Sr3NP (P21/c), at 300 K
functional: ML-r2SCAN+rVV10
isotopically pure κph: 1.82 W m⁻¹ K⁻¹

PtSi4(010) slab (Ccce)
functional: an ML model of the study of adsorption in HSE06+D4 (starting from r2SCAN's structures)
ΔE_ads of S (HSE06-D4): -1.00 eV